Rough figures, taken from calculations and perturbed at random

approximate HSE06 run on zinc-blende GaAs, one O atom in place of a host As atom and one N atom in place of a host As atom on neighbouring sites finished: binding energy (positive if they attract) (N_As(0) + O_As(+1) → N_As–O_As(+1)) = -0.29 eV
approximate HSE06 run on CdTe in F-43m, Cl interstitial in the -1 charge state, zinc-blende finished: long-range migration barrier (in all three dimensions) = 1.07 eV
approximate HSE06 run on monoclinic HfO2, F on the O sublattice immediately neighbouring a single La atom replacing Hf finished: binding energy (positive if they attract) (F_O(+1) + La_Hf(-1) → F_O–La_Hf(0)) = 0.65 eV
approximate HSE06 run on wurtzite AlN, Be_Al-Mg_Al pair finished: binding energy of the pair in charge state +1 = 0.58 eV
approximate HSE06 run on InGaZnO4 in P2/m, nearest-neighbor pair of Sn on the Ga site and an Al atom occupying a Ga site, an ordered alloy finished: energy released by the reaction Al_Ga(0) + Sn_Ga(+1) → Al_Ga–Sn_Ga(+1) = 0.24 eV
approximate HSE06 run on 2H-MoS2 in P63/mmc, vacancy of Mo next to a vacancy of Mo (remark: v_Mo–v_Mo can rearrange into a lower defect) finished: fixed-charge binding energy for v_Mo(0) + v_Mo(0) → v_Mo–v_Mo(0) = 2.95 eV
approximate HSE06 run on monoclinic ZrO2 in P21/c, interstitial H next to interstitial O finished: complex binding energy, H_i(+1) + O_i(+1) → H_i–O_i(+2) = 0 eV
approximate HSE06 run on h-BN in P63/mmc, Si on B's site next to a vacancy of N finished: charge-conserving binding energy for Si_B(-1) + v_N(0) → Si_B–v_N(-1) = 4.28 eV
approximate HSE06 run on α-Al2O3 in R-3c, nearest-neighbor pair of substitutional F on the O sublattice and Ca at an Al site finished: binding energy (positive if they attract) (between neutral defects) = 8.61 eV
approximate HSE06 run on wurtzite GaN in P63mc, Zn-on-Ga substitution in the first coordination shell of a single Be atom replacing Ga finished: binding energy for all-neutral constituents = 0.48 eV
approximate HSE06 run on SiC in P63mc, O interstitial [0], 4H finished: kinetic barrier to long-range diffusion (within the (0 0 1) plane) = 3.15 eV
approximate HSE06 run on silicon, nearest-neighbor pair of an O interstitial and C on the Si site finished: neutral binding energy = 0.34 eV
approximate HSE06 run on 2H-WS2 in P63/mmc, complex of C replacing a S atom and a Ta atom occupying a W site finished: defect-pair binding energy for C_S(0) + Ta_W(-1) → C_S–Ta_W(-1) = 0.29 eV
approximate HSE06 run on β-Ga2O3, magnesium atom occupying a gallium site next to nitrogen replacing an oxygen atom (remark: Mg_Ga–N_O(+1) is lower with its parts further apart; Mg_Ga–N_O(+1) has rearranged away from the named sites; the host may rearrange around Mg_Ga–N_O(+1)) finished: transition level above valence band (+3/+1) = 1.59 eV
approximate HSE06 run on Cu2O, Mo_i in charge state +2, cuprite (remark: The search reached its limit of time before it had tried every likely hop, so a lower path is likelier than usual) finished: migration energy (in all three dimensions) = 0.8 eV
approximate r2SCAN run on rhombohedral YOF, +4 state of Sn in interstitial configuration (remark: The r2SCAN search in the smaller supercell gave a path whose top lies 0.7 eV above this path's highest saddle in that same cell; In r2SCAN a form with the displaced host atom further from the guest, or the host further rearranged, lies up to 0.1 eV below the lowest compact form; In r2SCAN the search met a form with two or more host atoms on other elements' sites, 3.7 eV under the path's top; The r2SCAN search in 96 sites also met a path whose top is at only about 2.3 eV; The lowest form's or the saddle's largest moves, in the smaller cell and then in HSE06, add up to over 0.8 Å, so HSE06's value is less sure) finished: hopping barrier for long-range diffusion (within the (0 0 1) plane) = 3.21 eV